Machine-learning estimates, not calculations

surrogate r2SCAN+rVV10 predicts that monoclinic TiO(20-1) grown on cubic ScSe(100) has a work of interfacial separation of 0.91 J/m2.

surrogate r2SCAN+rVV10 predicts that tetragonal AlInAs2(112) [zincblende (110)] grown on cubic ZnSe(110) has a work of interfacial separation of 1.35 J/m2.

surrogate r2SCAN+rVV10 predicts that body-centered tetragonal In(110) grown on rhombohedral InBO3(10-14) (remark: this method failed a lab check: work of separation) has a work of interfacial separation of 0.62 J/m2.

surrogate r2SCAN+rVV10 gives hexagonal Ti2InN(0001) grown on orthorhombic Pd3B(001) a work of interfacial separation of 4.42 J/m2.

surrogate r2SCAN+rVV10 gives bcc Cs(110) grown on orthorhombic BaH2(001) (remark: this method failed a lab check: work of separation) a work of interfacial separation of 0.26 J/m2.

surrogate r2SCAN+rVV10 gives Pm-3m NbIr3(111) on P42/mnm TiO2(101) (remark: this method failed a lab check: work of separation) a work of interfacial separation of 2.32 J/m2.

surrogate r2SCAN+rVV10 predicts that hexagonal Ti3Se4(11-20) grown on tetragonal ZrH2(101) has a work of interfacial separation of 1.05 J/m2.

surrogate r2SCAN+rVV10 gives ε-GaSe(0001) grown on scheelite-type CaZnF4(112) a work of interfacial separation of 0.33 J/m2.

surrogate r2SCAN+rVV10 predicts that Pt(001) on TiC(110) (rock salt structure) (remark: this method has passed no lab check, and failed one on pairs that react) has a work of separation (WoS) of 4.94 J/m2.

surrogate r2SCAN+rVV10 gives fcc Au(111) grown on tetragonal Ba2HfS4(001) (remark: this method failed a lab check: work of separation) a work of interfacial separation of 0.8 J/m2.

surrogate r2SCAN+rVV10 gives delafossite PtCoO2(0001) grown on bcc Nb(110) a work of interfacial separation of 6.79 J/m2.

surrogate r2SCAN+rVV10 predicts that rutile RuO2(100) grown on fcc Pt(100) has a work of interfacial separation of 2.1 J/m2.

surrogate r2SCAN+rVV10 gives hexagonal GaN(0001)B grown on trigonal ZrSe2(0001) a work of interfacial separation of 0.53 J/m2.

surrogate r2SCAN+rVV10 gives P63/mcm Nb5N6(10-10) on C2/c BiVO4(010) (remark: this method failed a lab check: work of separation) a work of interfacial separation of 2.84 J/m2.

surrogate r2SCAN+rVV10 gives orthorhombic Nb2B3(111) grown on tetragonal MoSi2(110) a work of interfacial separation of 3.4 J/m2.

surrogate r2SCAN+rVV10 gives orthorhombic CaTi2O4(001) grown on hexagonal NbSe2(0001) a work of interfacial separation of 1.72 J/m2.

surrogate r2SCAN+rVV10 predicts that body-centered tetragonal In(101) grown on cubic GaN(110) (remark: this method failed a lab check: work of separation) has a work of interfacial separation of 1.28 J/m2.

surrogate r2SCAN+rVV10 gives orthorhombic Ru5Si3(010) grown on trigonal MgAl2C2(10-11) (remark: this method failed a lab check: work of separation) a work of interfacial separation of 2.55 J/m2.

surrogate r2SCAN+rVV10 predicts that rock-salt NaH(100) grown on zinc-blende BeTe(110) has a work of interfacial separation of 0.24 J/m2.

surrogate r2SCAN+rVV10 predicts that L12 NbRh3(111) grown on AlB2-type YSi2(10-10) has a work of interfacial separation of 3.89 J/m2.

surrogate r2SCAN+rVV10 predicts that orthorhombic Ag3Sn(021) grown on rhombohedral RbHoSe2(10-14) (remark: this method failed a lab check: work of separation) has a work of interfacial separation of 0.75 J/m2.

surrogate r2SCAN+rVV10 predicts that cubic AgBr(111) grown on rhombohedral Sr2NBr(10-11) has a work of interfacial separation of 1.24 J/m2.

surrogate r2SCAN+rVV10 predicts that cubic BaS(100) grown on cubic GaSb(100) has a work of interfacial separation of 0.71 J/m2.

surrogate r2SCAN+rVV10 predicts that I-42d AgAlS2(101) on P4/nmm PbClF(001) has a work of interfacial separation of 0.37 J/m2.